Sm2Au2Ge (space group P4/mbm) / ML-r²SCAN (remark: 4f levels left out) / predicted bandgap 0.0 eV
NaLaNb4O12 (space group Amm2, No. 38) / ML-r²SCAN / predicted bandgap 2.4 eV